Read every value below as a machine-learned estimate of what the stated method would give, not as a calculation or measurement. Some random noise has been added.

The surrogate HSE06 functional places the binding energy (cost of moving the two defects far apart, all species neutral) for a pair of adjacent defects in zinc-blende GaAs comprising an interstitial Zn atom and the Al interstitial at about 0.7 eV.
Estimated pair binding energy (neutral charge states, negative if unbound) for the first-neighbour pair formed by the Li_i defect and a single Au interstitial in HfO2 (P21/c) (surrogate HSE06): 3.0 eV.
Our surrogate HSE06 estimate of the defect-pair binding energy for In occupying one Ga site and N occupying one Sb site side by side in zinc-blende GaSb (remark: all defects neutral) is about 0.95 eV.
For an empty O lattice site adjacent to an interstitial Co atom in Sc2O3, we find the surrogate HSE06 binding energy (separated minus paired, all defects neutral) to be about 2.6 eV.
We report the surrogate HSE06 binding energy (cost of moving the two defects far apart, all species neutral) for the N vacancy and Bi substituting for N on neighbouring sites in BN (P63/mmc) as 2.8 eV.
[surrogate HSE06] The binding energy (separated minus paired, all defects neutral) for Ti at a site normally held by Ge directly beside a single Y atom replacing Ge in quartz-type GeO2 is about 0.6 eV.
In the case of the nearest-neighbour pair of Al at an interstitial site and Ni at an interstitial site in fluorite CaF2, the complex binding energy (sum of the two neutral formation energies minus that of the neutral pair) from surrogate HSE06 is -0.01 eV.
If surrogate HSE06 is used for a pair of adjacent defects in tetragonal SrTiO3 comprising a single Ta atom replacing Sr and one O atom in an interstitial position, the resulting neutral-state binding energy is 5.6 eV.
Here the pair binding energy (energy of the isolated neutral defects minus that of the neutral pair) for an extra W atom on the monolayer directly beside C occupying one Se site in monolayer MoSe2 is given by surrogate HSE06 as 1.18 eV.
As for a pair of adjacent defects in GaN (P63mc) comprising Re substituting for Ga and one Ba atom in place of a host Ga atom, the pairing energy (isolated neutral defects minus neutral pair, positive if bound) with surrogate HSE06 comes out at 1.4 eV.
In surrogate HSE06, the pair dissociation energy (energy needed to split the neutral pair into isolated neutral defects) associated with Br occupying one C site directly beside an interstitial Ni atom in 3C-SiC is 0.39 eV.
Going by surrogate HSE06, the neutral-pair binding energy for one H atom in place of a host O atom in the first coordination shell of Re substituting for Sc in bixbyite Sc2O3 should be 0.3 eV.
In the surrogate HSE06 description of one Si atom in place of a host Sr atom as a nearest neighbour of an extra Cl atom between lattice sites in SrTiO3 (I4/mcm) (remark: all defects neutral), the pairwise binding energy is 6.81 eV.
Surrogate HSE06 complex binding energy (sum of the two neutral formation energies minus that of the neutral pair) for an added Al atom on top of the layer directly beside one Mn atom in place of a host Mo atom in monolayer MoSe2: about 1.3 eV.
Within surrogate HSE06, the binding energy for a single Zr atom replacing Al directly beside substitutional Si on the O site in α-Al2O3 (remark: all defects neutral) comes to about 4.2 eV.
Result for the nearest-neighbour pair of one Ta atom in an interstitial position and N occupying one O site in In2O3, surrogate HSE06 level, complex binding energy (sum of the two neutral formation energies minus that of the neutral pair): about 3.77 eV.
